At the ML-r2SCAN with HSE06 band edges level, Al on Mg's site in SrMg3SiN4 [I41/a] (remark: further charges may be stable) shows an ε(0/-1) − E_v of 3.7 eV.
According to ML-DFT (r2SCAN), orthorhombic La₄Rh₃Ge [Pmm2, no. 25] has a Drude plasma frequency of 2.9 eV.
At the ML-r2SCAN+rVV10 level, orthorhombic La₂₄V₂FeH₉O₁₅ [Pma2, no. 28] shows an elastic shear modulus of 38 GPa.
According to ML-HSE06 + spin-orbit coupling, the interface of Al₀.₁₂₅Ga₀.₈₇₅Sb with Cd₀.₁₈₇₅Mg₀.₈₁₂₅Se₀.₇₅Te₀.₂₅, coherently strained to (001)-oriented GaSb (remark: this method failed a lab check) has a valence band offset E_v(Al₀.₁₂₅Ga₀.₈₇₅Sb) − E_v(Cd₀.₁₈₇₅Mg₀.₈₁₂₅Se₀.₇₅Te₀.₂₅) of 1.7 eV.
At the ML-hybrid DFT (HSE06) level, tetragonal LaHf₆N₉ [P4₂/mnm, no. 136] shows an estimated bandgap energy of 1.6 eV.
At the ML-RPBE level, tetragonal VCo₇ (1 1 4) [I4/mmm, no. 139] shows a H adsorption energy (RPBE) of -0.6 eV.
According to ML-DFT (r2SCAN), monoclinic Pb₄Hf₃TiO₁₂ (1 0 -2) [Pc, no. 7] has a surface energy per unit area of 1.0 J m⁻².
At the ML-r2SCAN with HSE06 band edges level, F-terminated diamond(111) covered by CrB (remark: this method failed a lab check) shows an n-type Schottky barrier of 0.8 eV.
At the ML-DFT (r2SCAN) level, Ca2Hf7O16 [R-3] shows a low-frequency dielectric constant of 19.
At the ML-DFT (r2SCAN) level, a Cu₃Ag electrode on a-Al₂O₃ (remark: a learned potential made the glass; this method failed a lab check) shows a Φ_m,eff of 4.1 eV.
According to ML-DFT (r2SCAN), orthorhombic Sr₂GeO₃ [Pbca, no. 61] (remark: without LO-TO splitting) has a maximum zone-center phonon frequency (no LO-TO splitting) of 697 1/cm.
According to ML-r2SCAN+rVV10, tetragonal ZrF₄ [I4₁/amd, no. 141] (remark: without LO-TO splitting) has a maximum zone-center phonon frequency (no LO-TO splitting) of 619 1/cm.
At the ML-DFT (r2SCAN) level, a-Co₀.₈B₀.₁₁P₀.₀₉ (remark: a learned potential made the glass) shows a density ρ of 8.3 g/cc.
At the ML-r2SCAN+rVV10 level, monoclinic LaScS₃ [P2₁/c, no. 14] shows a low-frequency dielectric constant of 22.
According to ML-r2SCAN+rVV10 with HSE06 band edges, Rh(111)/orthorhombic perovskite-type LaGaO₃(100) has an n-type Schottky barrier of 2.4 eV.
According to ML-r2SCAN+rVV10, the face-centered cubic Ag(110)/cubic GaSb(100) interface (remark: this method failed a lab check) has a W_sep of 1.5 J m⁻².
According to ML-DFT (r2SCAN), hexagonal HfCo₄B [P6/mmm, no. 191] has an α_V/3 at 300 K of 9 ×10⁻⁶ K⁻¹.
At the ML-DFT (r2SCAN) level, cubic Ga₃Sc₅O₁₂ [Ia-3d, no. 230] shows an ion-clamped dielectric constant of 4.1.
At the ML-HSE06 + spin-orbit coupling level, the interface of GaAs₀.₄₃₇₅P₀.₅₆₂₅ with Zn₀.₅₆₂₅Mg₀.₄₃₇₅S₀.₇₅Se₀.₂₅, coherently strained to (001)-oriented Ge (remark: this method failed a lab check) shows a conduction band offset E_c(Zn₀.₅₆₂₅Mg₀.₄₃₇₅S₀.₇₅Se₀.₂₅) − E_c(GaAs₀.₄₃₇₅P₀.₅₆₂₅) of 0.0 eV.
At the ML-r2SCAN+rVV10 level, monolayer BiOI on NbS2 shows an unrelaxed work of adhesion of 0.3 J m⁻².
According to ML-DFT (r2SCAN), C and Sc on each other's sites in ScC [P-6m2] (charge: 0) has a defect formation energy E_form of a closely spaced antisite pair of 8.9 eV.
According to ML-DFT (r2SCAN), cubic PdAuZn₂ [Fm-3m, no. 225] has an enthalpy of formation of -0.4 eV/atom.
According to ML-DFT (PBEsol), rhombohedral Sc₂VB₄N (21-34) [R-3m, no. 166] has a surface energy per unit area of 2.8 J m⁻².
At the ML-r2SCAN+rVV10 level, 1L-BiOBr on a CoSi₂(111) electrode shows an unrelaxed work of adhesion of 0.3 J m⁻².
At the ML-DFT (r2SCAN) level, monoclinic Sc₇Ti₂TaAs₁₀ (1 0 0) [P2₁/c, no. 14] shows a workfunction of 4.1 eV.
According to ML-r2SCAN+rVV10 with HSE06 band edges, tetragonal Bi₂OS₂(001) on cubic GaP(111)B has a valence band offset E_v(Bi₂OS₂) − E_v(GaP) of -0.9 eV.
At the ML-DFT (r2SCAN) level, tetragonal YbVO₄ [I4₁/a, no. 88] (at 300 kelvin) shows a lattice thermal conductivity κ_pure of isotopically pure material of 6 W/m·K.
At the ML-DFT (r2SCAN) level, monoclinic NaTlBaO₃ [C2/c, no. 15] shows a hole effective mass m_h* of 2.7 m_0.
At the ML-DFT (r2SCAN) level, scheelite GdTaO₄ (0 0 1) shows a VBM depth below vacuum of 7.5 eV.
At the ML-DFT (r2SCAN) level, non-crystalline Si₀.₈₅Sr₀.₀₉Ti₀.₀₆Ox (remark: a learned potential made the glass) shows a static k value of 5.1.
At the ML-r2SCAN+rVV10 level, rhombohedral Pt₄Zn [R-3m, no. 166] shows a bulk modulus B_0 of 253 GPa.
At the ML-hybrid DFT (HSE06) level, FrLi5(BO3)2 [C2/c] shows an estimated bandgap energy of 5.9 eV.